Machine-learning estimates, not calculations

When K_{i}–Nb_{Hf} in HfO2 (Pca2_1, orthorhombic) is calculated with ML-estimated HSE (remark: shallow levels aren't counted), the transition level below conduction band (+2/+1) is 2.44 eV.